Surrogate-model predictions

- m-O$_2$Zr, Ge on the Zr site complexed with K on the Zr site: ML-HSE06 hybrid DFT (remark: shallow levels aren't counted) charge-state transition level (0/-1) referenced to the VBM 1.07 eV
- diamond-cubic Ge in Fd-3m, Sb on Ge's site next to interstitial N: ML-predicted HSE06 hybrid DFT (remark: shallow levels aren't counted) charge-state transition level (+2/+1) referenced to the VBM 0.01 eV
- monoclinic HfO$_2$ in #14, Mn on the Hf site complexed with an O interstitial: surrogate HSE06 hybrid DFT (remark: shallow levels aren't counted) charge-state transition level (+3/+2) referenced to the VBM 0.39 eV
- rutile O$_2$Sn, As on the Sn site complexed with Hf on the Sn site: ML-estimated HSE06 hybrid DFT (remark: shallow levels aren't counted) charge-state transition level (+2/+1) referenced to the VBM 0.03 eV
- GaN (gallium nitride), Ba on the Ga site complexed with Mn on the Ga site: ML-predicted HSE06 hybrid DFT (remark: shallow levels aren't counted) charge-state transition level (-1/-2) referenced to the VBM 2.49 eV
- α-Al2O3 in R-3c, Cl on O's site next to interstitial Mn: ML-HSE06 hybrid DFT (remark: shallow levels aren't counted) charge-state transition level (+3/+2) referenced to the VBM 2.99 eV
- sinoite (N$_2$OSi$_2$), Ge on the Si site complexed with vanadium at an interstitial site: ML-predicted HSE06 hybrid DFT (remark: shallow levels aren't counted) charge-state transition level (+1/0) referenced to the VBM 3.85 eV
- zircon (O$_4$SiZr), As on the Zr site complexed with Mn on the Zr site: ML-HSE06 hybrid DFT (remark: shallow levels aren't counted) charge-state transition level (-4/-5) referenced to the VBM 6.3 eV
- beta-Ga$_2$O$_3$, As on the O site complexed with Hf on the Ga site: ML-predicted HSE06 hybrid DFT (remark: shallow levels aren't counted) charge-state transition level (+1/0) referenced to the VBM 2.15 eV
- MgO (magnesium oxide), B on the Mg site complexed with C at an interstitial site: ML-HSE06 hybrid DFT (remark: shallow levels aren't counted) charge-state transition level (0/-1) referenced to the VBM 4.51 eV
- CdTe (cadmium telluride), P on the Cd site complexed with Sn on the Cd site: estimated HSE06 hybrid DFT (remark: shallow levels aren't counted) charge-state transition level (+1/-1) referenced to the VBM 1.31 eV
- ZnO (zinc oxide), Be at an interstitial site complexed with Li at an interstitial site: estimated HSE06 hybrid DFT (remark: shallow levels aren't counted) charge-state transition level (+3/+1) referenced to the VBM 2.35 eV